ML-r2SCAN with HSE06's shift predicts that Ge–Te–Se glass (44 at.% Ge, 37 at.% Te and 19 at.% Se) (remark: a learned potential made the glass; this method failed a lab check) has a predicted Tauc gap of 0.5 eV. ML-r2SCAN with HSE06 band edges gives the point defect Rh(O) in KSb(PO4)2 (space group P-3, #147) (remark: further charges may be stable) a (0/-1) charge transition level above the VBM of 3.7 eV. ML-r2SCAN with HSE06 band edges predicts that a FePt contact on AlN(10-10) (remark: this method failed a lab check) has an electron injection barrier of 3.2 eV. ML-r2SCAN gives Rh3Pd2Ga3 (space group Immm, #71) a G-modulus of 65 GPa.